Estimates, from a fitted model

For each compound: ML-estimated band-gap energy [electron volts]; ML-estimated mean atomic volume [Å³]; ML-estimated melting temperature [K]
Ba<sub>2</sub>NaCu<sub>3</sub>Se<sub>5</sub> 0.42 23.9 1196
LaZn2CoSb4O15 2.73 12.04 1590
Se<sub>0.05</sub>Te<sub>0.95</sub>I 1.12 38.7 523
InAs<sub>0.97</sub>Sb<sub>0.03</sub> 0.37 28.0 1128
Cd<sub>2.88</sub>Hg<sub>0.12</sub>AsSe<sub>4</sub>Br 2.16 27.0 956
SrAg<sub>2</sub>Te<sub>2</sub> 1.57 28.4 1278
Mn<sub>0.24</sub>Co<sub>0.76</sub>PS<sub>3</sub> 1.88 19.87 1002
NaYbTe<sub>2</sub> (space group R-3m, rhombohedral) 1.49 30.5 1366